# Learned estimates of DFT results for materials that may not exist (not simulated directly)

amorphous SiGaON (20.2 at.% Si, 16.5 at.% Ga, 59.5 at.% O and 3.8 at.% N) by ML-r2SCAN (remark: a learned potential made the glass) -> static dielectric constant 6.61
Ir2Ga (space group I4/mmm), Ir_Ga–Ga_Ir double antisite, charge: 0 by ML-r2SCAN -> energy to exchange two nearby atoms 1.33 eV
Ba4Nb4O11(001) surface (space group P4/mmm) by ML-r2SCAN -> work function 1.65 eV
LaYHfCrSi2O12 (space group Pm), La self-interstitial by ML-HSE06 (remark: further charges may be stable) -> transition level above valence band (+1/0) 2.37 eV
amorphous ZrMgHfON (17.4 at.% Zr, 12.3 at.% Mg, 9.9 at.% Hf, 47.1 at.% O and 13.3 at.% N) by ML-r²SCAN+rVV10 (remark: a learned potential made the glass) -> Young's modulus 142 GPa
interface of K0.5Ag0.5Nb0.75Sb0.25O3 with NaNb0.5Sb0.5O3 grown on KTa0.75Nb0.25O3(001) by an ML model of a dielectric-dependent hybrid + SOC (remark: this method failed a lab check) -> electron barrier from the first layer into the second 0.82 eV
cubic LaSb (100) deposited on zircon-type ZrSiO4 (110) by ML-r²SCAN+rVV10 with HSE06 band edges (remark: this method failed a lab check) -> electron barrier 1.27 eV
amorphous As-Sb-Se-Ge (18 at.% Sb, 14 at.% Se and 8 at.% Ge, balance As) by ML-HSE06 (remark: a learned potential made the glass) -> estimated gap without tail states 1.51 eV
Mg2CdSe3 (space group Cc), In substituting for Cd, Δμ at the growth limit of lowest defect ΔH_f by ML-r²SCAN+rVV10 with HSE06 band edges (remark: further charges may be stable) -> formation energy with Fermi level in mid gap -0.23 eV
Li8N2S (space group I41md), Zn on Li's site, in the growth that favours it most by ML-r²SCAN with HSE06 band edges (remark: further charges may be stable) -> formation energy with Fermi level in mid gap 0.80 eV
Fd-3m Pd13Te3(110) on R-3m As(0001) by ML-r²SCAN+rVV10 (remark: this method failed a lab check) -> work of separation 1.72 J/m²
Si0.8Zr0.2O2 in contact with InGaAs2 by ML-r²SCAN with hybrid band edges (remark: a learned potential made the glass; this method failed a lab check) -> electron barrier 4.21 eV
ScRu2Bi (space group Fm-3m), (111) surface by ML-optB86b-vdW -> work function 3.62 eV
Pb(111) on BaO(001) (rock salt structure) by ML-r²SCAN+rVV10 with HSE06 band edges -> electron barrier 1.45 eV
Cs2TlPaCl6 (space group P21/m) by ML-r²SCAN+U+rVV10 -> formation energy -2.06 eV per atom
Rh3PtTa4 (space group Pm) by ML-r2SCAN -> formation energy -0.57 eV per atom
RuAl/GaSb (100) metal-semiconductor junction by ML-r2SCAN -> interface energy 0.90 J/m²
rock-salt PaAs (100) deposited on cubic AlP (111)A by ML-r²SCAN+rVV10 with HSE06 band edges (remark: this method failed a lab check) -> electron barrier 0.59 eV
ZrNbCo2(110) surface (space group Fm-3m) by ML-r2SCAN -> work function 4.00 eV
amorphous SiTaLaTiON (15.4 at.% Si, 11.5 at.% Ta, 4.9 at.% La, 3.1 at.% Ti, 48.8 at.% O and 16.3 at.% N) by ML-r2SCAN (remark: a learned potential made the glass) -> formation energy -2.54 eV/atom
PbFCl-type LaSF (001) grown on orthorhombic YAlO3 (100) by ML-r²SCAN+rVV10 with HSE06 band edges -> valence offset (film less substrate) 1.55 eV
interface of In0.3125Ga0.6875Sb with AlSb grown on InP(001) by ML-HSE06 + SOC (remark: this method failed a lab check) -> electron barrier from the first layer into the second 0.14 eV
boron monoselenide (space group R3m) by an ML model of a calculation of effective masses (r²SCAN on HSE06+D3's structure, without spin-orbit coupling) -> mean hole mass 0.51 mₑ
cadmium hafnate(110) surface (space group Pna21) by ML-r²SCAN+rVV10 -> ionization potential 6.02 eV
Gd6MoO12 (space group R-3), neutral vacant Gd site, gadolinium-rich environment by ML-r2SCAN -> formation energy 12.58 eV
amorphous lanthanum zirconium silicon oxide (Zr/(La+Zr+Si) = 0.34, Si/(La+Zr+Si) = 0.27) by ML-r²SCAN+rVV10 (remark: a learned potential made the glass) -> density 5.11 g/cm³
body-centered tetragonal In (001) deposited on hexagonal BN (0001) by ML-r²SCAN+rVV10 with HSE06 band edges (remark: this method failed a lab check) -> electron barrier 2.50 eV
BiSc3S6 (space group R3), S on Sc's site by ML-DD-RSH-CAM (remark: further charges may be stable) -> transition level above valence band (+1/0) 0.77 eV
nickel monoselenide (space group R-3m) by ML-r2SCAN -> resistivity at 300 K 23.3 μΩ cm
IrGe on Ga2AsP(110) by ML-r²SCAN with HSE06 band edges (remark: this method failed a lab check) -> electron barrier 1.18 eV
BaHf4N6 (space group P21/m) by ML-r2SCAN -> static dielectric constant 33.7
ScZr2B2N2 (space group R-3m) by ML-r2SCAN -> shear modulus 192 GPa